Surrogate-model predictions for known or invented materials (not first-principles results):

We ran ML-DFT-r2SCAN on paired S-on-O and O-on-S antisites in As6O6S2 [P-1, No. 2] (charge: 0) and found that its antisite pair formation energy (nearby sites) is 0.74 eV. We ran ML-r2SCAN with HSE06's shift on (Ta2O5)0.739(TiO2)0.261 glass (remark: a learned potential made the glass; this method failed a lab check) and found that its predicted Tauc-plot optical bandgap is 4.48 eV. We ran ML-r2SCAN+rVV10 on amorphous Hf69Si26Zr5 oxide (remark: a learned potential made the glass) and found that its E_form is -3.51 eV per atom. When single-layer h-BN in contact with NiAl(110) is calculated with ML-r2SCAN+rVV10 with HSE06 band edges (remark: this method failed a lab check), the ΦBn is 3.43 eV.